Surrogate-model predictions for possibly hypothetical materials (not first-principles results):

At the ML-r2SCAN level, an isolated Mo solute atom in Mn (I4̄3m) shows a solution energy relative to the elemental solute of -0.02 eV.
According to ML-r²SCAN+rVV10, a-TaMgON (28.6 at.% Ta, 2.5 at.% Mg, 58.6 at.% O and 10.3 at.% N) (remark: a learned potential made the glass) has a mass per unit volume of 7.85 g/cm3.